ML-r2SCAN predicts that Pd2Ga on a Si (001) substrate has an interface energy of 0.45 J m-2.

ML-r2SCAN predicts that ScGa on BP(001) has an interface energy of 0.38 J m-2.

ML-r2SCAN predicts that Er5Si3 on a CdZnTe2 (110) substrate has an interface energy of -0.43 J m-2.

ML-r2SCAN gives HfN on a 4H-SiC (0001) substrate an interface energy of 0.67 J m-2.

ML-r2SCAN gives Fe3Si on an AlN (10-10) substrate an interface energy of 3.16 J m-2.

ML-r2SCAN gives ErPt3 on Si(001) an interface energy of -0.30 J m-2.

ML-r2SCAN gives PtZn on a 6H-SiC (0001) substrate an interface energy of 1.22 J m-2.

ML-r2SCAN predicts that La3In on an InAlP2 (110) substrate has an interface energy of -1.88 J m-2.